{"compound": "magnesium titanium trioxide", "space_group": "P2_1/c", "system": "neutral point defect V_{Ti}, Ti-rich regime", "method": "ML-r²SCAN", "E_f [eV]": 14.3}